compound; theory; remark; valence-band offset (first layer minus the second layer) [eV]
InGaP (68.75% In)–AlGaAs (68.75% Al) heterointerface (substrate: GaAs(110)); ML-HSE06 + spin-orbit coupling; this method failed a lab check; 0.01
InAlN (31.25% In)–AlN heterointerface (substrate: AlN(0001)); ML-HSE06 + spin-orbit coupling; this method failed a lab check; 0.83
InGaAs (93.75% In)–AlSb heterointerface (substrate: In0.6875Al0.3125As(001)); ML-HSE06 + spin-orbit coupling; this method failed a lab check; -0.31
ZnCdSe (87.5% Zn)–GaAsSb (37.5% Sb) heterointerface (substrate: Si0.03125Ge0.84375Sn0.125(001)); ML-HSE06 + spin-orbit coupling; this method failed a lab check; -1.21
InAlSb (6.25% In)–In0.4375Ga0.5625As0.3125Sb0.6875 heterointerface (substrate: InP(110)); ML-HSE06 + spin-orbit coupling; this method failed a lab check; -0.26
AlGaAs (81.25% Al)–AlGaP (25% Al) heterointerface (substrate: GaP(001)); ML-HSE06 + spin-orbit coupling; this method failed a lab check; 0.39
AlAs–GaN heterointerface (substrate: Zn0.125Mg0.875Se(110)); ML-HSE06 + spin-orbit coupling; this method failed a lab check; 0.43
In0.25Al0.75As0.375Sb0.625–AlSb heterointerface (substrate: InP(001)); ML-HSE06 + spin-orbit coupling; this method failed a lab check; -0.13
ZnSTe (62.5% Te)–InAlAs (50% In) heterointerface (substrate: InSb(001)); ML-HSE06 + spin-orbit coupling; this method failed a lab check; -0.10
In0.1875Ga0.8125As0.1875P0.8125/ZnSe on GaAs(001); ML-HSE06 + spin-orbit coupling; this method failed a lab check; 0.59
In0.5Al0.125Ga0.375As0.6875P0.3125–Al0.5Ga0.5As0.8125P0.1875 heterointerface (substrate: AlP(001)); ML-HSE06 + spin-orbit coupling; this method failed a lab check; 0.34
ZnCdSe (18.75% Zn)–Hg0.5Mg0.5S0.5625Se0.4375 heterointerface (substrate: InP(001)); ML-HSE06 + spin-orbit coupling; this method failed a lab check; 0.35